ML-HSE06 hybrid DFT gives the (11-20) face of VTaLi2O6 (space group R3, no. 146) (from the bulk band edges) an E_vac − E_CBM of 4.97 eV.

ML-HSE06 hybrid DFT predicts that the (201) face of Sc5TlS8 (space group C2/m, no. 12) (from the bulk band edges) has an E_vac − E_CBM of 3.75 eV.

ML-r2SCAN meta-GGA gives the (001) face of ZrHf7O16 (space group P-1, no. 2) (from the bulk band edges) an E_vac − E_CBM of 2.69 eV.

ML-HSE06 hybrid DFT gives the (010) face of Cr7As6O24 (space group P-1, no. 2) (from the bulk band edges) an E_vac − E_CBM of 3.51 eV.

ML-HSE06 hybrid DFT gives the (010) surface of CoNi6SnO9 (space group Cmmm) (from the bulk band edges) an E_vac − E_CBM of 2.61 eV.

ML-r2SCAN meta-GGA gives the (100) surface of Sr2HfO4 (space group I4/mmm) (from the bulk band edges) an E_vac − E_CBM of 0.34 eV.

ML-r2SCAN meta-GGA gives the (101) surface of RuP2 (space group Pnnm) (from the bulk band edges) an E_vac − E_CBM of 4.50 eV.

ML-HSE06 hybrid DFT predicts that the (001) surface of H32PbC28I2N6O10 (space group P-1) (from the bulk band edges) has an E_vac − E_CBM of 3.02 eV.